Surrogate-model predictions

ML-predicted r2SCAN+rVV10 predicts that InVO4(011) with a ZnSiAs2(100) overlayer has a work of separation (WoS) of 1.32 J m-2.
ML-predicted r2SCAN+rVV10 gives BaMoO4(001) with a LiPb(10-11) overlayer (remark: this method failed a lab check: work of separation) a work of separation (WoS) of 0.78 J m-2.